Calculated results with some random noise added

With approximate hybrid DFT (HSE06), we obtain for an oxygen divacancy in θ-aluminum oxide (remark: v_O–v_O(+4) has rearranged away from the named sites; v_O–v_O(+4) may not be converged) a (+4/+2) charge transition level below the CBM of 4.2 eV.